Machine-learning estimates for real and hypothetical materials

ML-r²SCAN+rVV10 with HSE06 band edges run on Sr₅SnTe₆ (C2/m), europium at the strontium position (Eu_Sr), in the growth that favours it most (remark: further charges may be stable) finished: formation energy E_f of the defect with charge +2 for a Fermi level at the top of the valence band = 0.20 eV
ML-r²SCAN with HSE06 band edges run on AlTiTaO₆ (P321), vanadium at the tantalum position, in the growth that favours it most (remark: further charges may be stable) finished: formation energy E_f of the defect with charge +2 for a Fermi level at the top of the valence band = -0.67 eV
ML-r²SCAN+rVV10 with HSE06 band edges run on Ca₂LaCuF₈ (I4/mmm), chromium at the copper position (Cr_Cu), in the growth that favours it most (remark: further charges may be stable) finished: formation energy E_f of the defect with charge +2 for a Fermi level at the top of the valence band = -0.47 eV
ML-r²SCAN with HSE06 band edges run on CsAlAs₂Se₅ (P1), selenium monovacancy (V_Se), in the growth that favours it most (remark: further charges may be stable) finished: formation energy E_f of the defect with charge +2 for a Fermi level at the top of the valence band = 0.10 eV
ML-r²SCAN with HSE06 band edges run on SiO₂ (Pbca), nitrogen at the oxygen position (N_O), in the growth that favours it most (remark: further charges may be stable) finished: formation energy E_f of the defect with charge +2 for a Fermi level at the top of the valence band = 0.68 eV
ML-r²SCAN+rVV10 with HSE06 band edges run on Cu₂SiS₃ (Cc), interstitial silicon (Siᵢ), in the growth that favours it most (remark: further charges may be stable) finished: formation energy E_f of the defect with charge +2 for a Fermi level at the top of the valence band = 2.50 eV
ML-r²SCAN+rVV10 with HSE06 band edges run on RbKSc₂S₄ (P-6m2), scandium monovacancy (V_Sc), in the growth that favours it most (remark: further charges may be stable) finished: formation energy E_f of the defect with charge +2 for a Fermi level at the top of the valence band = 1.69 eV
ML-r²SCAN with HSE06 band edges run on BaGeTeO₆ (P312), chromium at the tellurium position (Cr_Te), in the growth that favours it most (remark: further charges may be stable) finished: formation energy E_f of the defect with charge +2 for a Fermi level at the top of the valence band = 0.81 eV
ML-r²SCAN+rVV10 with HSE06 band edges run on In₂AlAs₃ (I-4m2), interstitial indium (Inᵢ), in the growth that favours it most (remark: further charges may be stable) finished: formation energy E_f of the defect with charge +2 for a Fermi level at the top of the valence band = 1.77 eV
ML-r²SCAN+rVV10 with HSE06 band edges run on TeS₂ (Pbcn), tellurium monovacancy (V_Te), in the growth that favours it most (remark: further charges may be stable) finished: formation energy E_f of the defect with charge +2 for a Fermi level at the top of the valence band = 0.27 eV
ML-r²SCAN with HSE06 band edges run on CaTm2ZrO6 (R3), Zr vacancy, in the growth that favours it most (remark: further charges may be stable) finished: formation energy E_f of the defect with charge +2 for a Fermi level at the top of the valence band = 5.01 eV
ML-r²SCAN with HSE06 band edges run on AlTaO₄ (P2), nitrogen at the oxygen position (N_O), in the growth that favours it most (remark: further charges may be stable) finished: formation energy E_f of the defect with charge +2 for a Fermi level at the top of the valence band = -0.61 eV
ML-r²SCAN+rVV10 with HSE06 band edges run on Al₂AsSb (I-42d), arsenic-on-aluminum antisite (As_Al), in the growth that favours it most (remark: further charges may be stable) finished: formation energy E_f of the defect with charge +2 for a Fermi level at the top of the valence band = 1.27 eV
ML-r²SCAN with HSE06 band edges run on ZnIn₂SnP₄ (I-42m), iron at the tin position (Fe_Sn), in the growth that favours it most (remark: further charges may be stable) finished: formation energy E_f of the defect with charge +2 for a Fermi level at the top of the valence band = 2.51 eV
ML-r²SCAN with HSE06 band edges run on HgZnS₂ (Pna2₁), interstitial mercury (Hgᵢ), in the growth that favours it most (remark: further charges may be stable) finished: formation energy E_f of the defect with charge +2 for a Fermi level at the top of the valence band = -0.30 eV
ML-r²SCAN with HSE06 band edges run on Zr3SiO8 (I-42m), Pd on Zr's site, in the growth that favours it most (remark: further charges may be stable) finished: formation energy E_f of the defect with charge +2 for a Fermi level at the top of the valence band = 0.26 eV